{"formula": "TaN(100)/1L-WSi2N4 junction", "xc": "ML-r²SCAN+rVV10", "unrelaxed work of adhesion [J/m2]": 0.76}
{"formula": "Ga(010)/1L-antimonene junction", "xc": "ML-r²SCAN+rVV10", "unrelaxed work of adhesion [J/m2]": 0.97}
{"formula": "V(110)/1L-GeS junction", "xc": "ML-r²SCAN+rVV10", "unrelaxed work of adhesion [J/m2]": 5.25}
{"formula": "Pd(100)/1L-α-In2Se3 (tetrahedral In down) junction", "xc": "ML-r²SCAN+rVV10", "unrelaxed work of adhesion [J/m2]": 1.85}
{"formula": "NiSi2(110)/1L-WSSe (S side down) junction", "xc": "ML-r²SCAN+rVV10", "unrelaxed work of adhesion [J/m2]": 0.36}
{"formula": "Cu(110)/1L-PdSe2 junction", "xc": "ML-r²SCAN+rVV10", "unrelaxed work of adhesion [J/m2]": 1.90}
{"formula": "monolayer ZrS2 on Td-MoTe2", "xc": "ML-r²SCAN+rVV10", "unrelaxed work of adhesion [J/m2]": 0.27}
{"formula": "TaSe2/1L-BiOBr junction", "xc": "ML-r²SCAN+rVV10", "unrelaxed work of adhesion [J/m2]": 0.23}
{"formula": "ZrSiS/1L-ZrS2 junction", "xc": "ML-r²SCAN+rVV10", "unrelaxed work of adhesion [J/m2]": 0.27}
{"formula": "Ru(10-10)/1L-InSe junction", "xc": "ML-r²SCAN+rVV10", "unrelaxed work of adhesion [J/m2]": 3.72}
{"formula": "Nb(110)/1L-MoSe2 junction", "xc": "ML-r²SCAN+rVV10", "unrelaxed work of adhesion [J/m2]": 1.70}
{"formula": "Ag(100)/1L-Bi2Te3 junction", "xc": "ML-r²SCAN+rVV10", "unrelaxed work of adhesion [J/m2]": 0.82}